Machine-learning estimates, not calculations

| Compound | Functional | Remark | Work of separation [J/m²] |
|---|---|---|---|
| ZrS(001) on a SiO2(001) (P41212) substrate | ML-predicted r2SCAN+rVV10 | this method failed a lab check: work of separation | 1.4 |
| GaS(0001) on a Cs2GeF6(111) substrate | ML-predicted r2SCAN+rVV10 | - | 0.2 |
| NbRh3(110) on a Nb3Te(110) substrate | ML-predicted r2SCAN+rVV10 | - | 6.3 |
| Pm-3m ScRh3(111) on Fm-3m KI(110) | ML-predicted r2SCAN+rVV10 | this method failed a lab check: work of separation | 0.8 |